Values estimated by a neural network for known or invented materials:

1. amorphous Y56Sc44 oxide: ML-r2SCAN+rVV10 (remark: a learned potential made the glass) Young's modulus 122 GPa
2. rhombohedral RbDyO2(10-14) (space group R-3m, #166): ML-r2SCAN+rVV10 (remark: 4f levels left out) ionization potential 3.73 eV